## LaGa₀.₇₅Sc₀.₂₅O₃/BaHf₀.₂₅Ti₀.₇₅O₃, pseudomorphic on GdScO₃(001)
an ML model of a dielectric-dependent hybrid + spin-orbit coupling results
remark: this method failed a lab check
conduction band offset E_c(BaHf₀.₂₅Ti₀.₇₅O₃) − E_c(LaGa₀.₇₅Sc₀.₂₅O₃): -2.97 eV

## TlLiS [Pnma], (001) surface, from the bulk band edges
ML-hybrid DFT (HSE06) results
ionization potential: 4.34 eV

## AgP₂S₆Sc [P3̄1c, no. 163], N-for-S substitution
ML-r²SCAN+rVV10 with HSE06 band edges results
remark: further charges may be stable
trap level E_t − E_v (0/-): 0.69 eV

## a-Zn-Ge-B-W-O (cation ratio Zn:Ge:B:W = 63:22:9:6)
ML-r²SCAN+rVV10 results
remark: a learned potential made the glass
Young's modulus: 78 GPa

## SrSe(100) [Fm3̄m]/SrTiO₃(110) [Pm3̄m] interface
ML-r²SCAN+rVV10 with HSE06 band edges results
valence band offset E_v(SrSe) − E_v(SrTiO₃): 2.05 eV

## amorphous Y₀.₆Si₀.₄O₁.₂₄N₀.₃₁/4H-SiC
ML-r²SCAN with hybrid band edges results
remark: a learned potential made the glass; this method failed a lab check
conduction band offset (Y₀.₆Si₀.₄O₁.₂₄N₀.₃₁ relative to 4H-SiC): 1.05 eV

## Al₂ClO₆Sr₂Y(001) surface [P2₁/m, no. 11]
ML-DFT (r2SCAN) results
ionization potential: 5.98 eV

## ClGaTe [Pnnm, no. 58], H at an interstitial site, in the growth that favours it most
ML-r²SCAN+rVV10 with HSE06 band edges results
remark: further charges may be stable
ΔH_f (E_F = E_VBM + E_g/2): 1.77 eV

## SrPdGa6 [P4/mmm]
ML-r²SCAN+rVV10 results
shear elastic modulus: 32.6 GPa

## B₄Ca₂Ir₄Ni [Fmmm, no. 69]
ML-r²SCAN, quasi-harmonic to first order results
average linear CTE at 300 K (r2SCAN): 7.3 10⁻⁶/K

## CaMg2GaP3 [C2/m], (13-1) surface
ML-r²SCAN+rVV10 results
ionization potential: 4.33 eV

## C₂₆H₄₀FeN₂O₂ [P1̄, no. 2]
ML-r²SCAN+rVV10 results
hole effective mass: 37 mₑ

## SrNpO₃·H₂O [P2₁/c, no. 14]
ML-r²SCAN+rVV10 results
m_e*: 11.7 mₑ

## S₂Si [P3̄m1, no. 164], Li at an interstitial site
an ML model of the study of a defect (r²SCAN+rVV10, against HSE06's band edges) results
remark: further charges may be stable
defect formation energy at mid-gap under the most favorable growth conditions: -0.21 eV

## MnNiO₆Ta [P4₂nm, no. 102]
ML-DFT (r2SCAN) results
remark: without LO-TO splitting
ω_max(Γ): 804 cm-1

## Cr₄Na₃Se₈ [R3̄m, no. 166]
ML-DFT-PBEsol results
predicted energy gap: 0.00 eV

## MgInGa4 [Immm]
ML-DFT (r2SCAN) results
bulk elastic modulus: 54 GPa

## AgAsMg₂S₄ [I4̄2m, no. 121], Ag vacancy defect
ML-r²SCAN with HSE06 band edges results
remark: further charges may be stable
trap level E_t − E_v (0/-): 0.40 eV

## N₃NiSc₄ [P4mm, no. 99], Sc and Ni on each other's sites, charge: 0
ML-DFT (r2SCAN) results
close anti-site pair energy: 3.82 eV

## Al₆Ga₁₅In₄P₁₅S₁₅ [Pc, no. 7]
ML-r²SCANh results
optical permittivity ε_opt: 6.61

## CdS/In₀.₁₂₅Ga₀.₈₇₅As, pseudomorphic on GaAs(110)
ML-HSE06 + spin-orbit coupling results
remark: this method failed a lab check
conduction band offset E_c(In₀.₁₂₅Ga₀.₈₇₅As) − E_c(CdS): 0.41 eV

## Ba₄MgN₆Si₂ [Fddd, no. 70], P-for-Si substitution
ML-hybrid DFT (HSE06) results
remark: further charges may be stable
trap level E_t − E_v (+/0): 2.58 eV

## amorphous silicon-arsenic-tellurium-selenium (4 at.% Si, 30 at.% As, 16 at.% Te and 50 at.% Se)
an ML model of a learned potential results
mass density: 4.39 g/cm^3

## Ba₃Hf₄K₅O₂₄Tl₄ [P4̄3m, no. 215], neutral O vacancy defect, O-rich
ML-DFT (LDA) results
E_form: -0.25 eV

## a-Al-Y-P-O (cation ratio Al:Y:P = 60:21:19)
ML-r²SCAN+rVV10 results
remark: a learned potential made the glass
Young's modulus: 110 GPa

## monolayer SnO/graphite
ML-r²SCAN+rVV10 results
unrelaxed separation energy per unit area: 0.22 J m⁻²

## Hf₅Ge₃(0001) [P6₃/mcm]/BAs(110) [F4̄3m] stack
ML-r²SCAN+rVV10 with HSE06 band edges results
remark: this method failed a lab check
Schottky barrier to the conduction band: 1.25 eV

## P-3m1 SnS2(0001) on Fm-3m Ar(100)
ML-r²SCAN+rVV10 results
remark: this method failed a lab check
interface separation energy: 0.12 J m⁻²

## As₂Hf₃Se₉(0001) surface [P31m, no. 157]
ML-DFT (r2SCAN) results
ionization potential: 5.83 eV

## Au₃GaPd₄ [I4/mmm, no. 139]
ML-DFT (r2SCAN) results
predicted energy gap: 0.00 eV

## LiRe2NiN3 [P-6m2]
ML-hybrid DFT (HSE06) results
predicted energy gap: 0.00 eV

## NdLa [R-3m], (10-11) surface
ML-DFT (r2SCAN) results
vacuum work function: 2.99 eV